{"formula": "Cs2CuNbS4", "sg": "Fddd", "case": "(101)-oriented surface", "xc": "ML-r2SCAN+rVV10", "estimated E_gap at the surface [eV]": 1.89}
{"formula": "tin arsenide", "sg": "C2/m", "case": "(20-1)-oriented surface", "xc": "ML-r2SCAN+rVV10", "estimated E_gap at the surface [eV]": 0.49}
{"formula": "Tl2IrF6", "sg": "P-3m1", "case": "(01-11)-oriented surface", "xc": "ML-DFT (r2SCAN)", "estimated E_gap at the surface [eV]": 0.29}
{"formula": "K6ZnO4", "sg": "P63mc", "case": "(10-12)-oriented surface", "xc": "ML-DFT (r2SCAN)", "estimated E_gap at the surface [eV]": 1.06}